Estimated by a model fitted to DFT

Calculations on Al(111) on MgF2(100) (rutile structure) with surrogate r²SCAN+rVV10 (remark: this method failed a lab check: a work of adhesion's change between two substrates) yield an interfacial work of separation of 0.25 J/m2.
With surrogate r²SCAN+rVV10, we obtain for tetragonal MoSi$_{2}$(110) on top of rhombohedral NaTmS$_{2}$(0001) (remark: this method failed a lab check: work of separation) an interfacial work of separation of 0.38 J/m2.
With surrogate r²SCAN+rVV10, we obtain for P63/mmc Ti3AlC2(0001) on Pm-3m Fe4N(110) an interfacial work of separation of 4.38 J/m2.
Calculations on C2221 Y3TaO7(110) on P-3m1 Ag2BaS2(0001) with surrogate r²SCAN+rVV10 yield an interfacial work of separation of 0.76 J/m2.
With surrogate r²SCAN+rVV10, we obtain for Fm-3m Au(111) on P-3m1 MgBe2N2(10-11) (remark: this method failed a lab check: work of separation) an interfacial work of separation of 0.86 J/m2.
Calculations on Sr(001) on BN(110) (zinc blende structure) with surrogate r²SCAN+rVV10 (remark: this method failed its lab check) yield an interfacial work of separation of 1.23 J/m2.
Calculations on Os(0001) deposited on KBr(110) (rock salt type) with surrogate r²SCAN+rVV10 (remark: this method failed a lab check: a work of adhesion's change between two substrates) yield an interfacial work of separation of 0.54 J/m2.
Calculations on fcc Ag(110) on top of tetragonal TiGa$_{3}$(112) with surrogate r²SCAN+rVV10 yield an interfacial work of separation of 1.87 J/m2.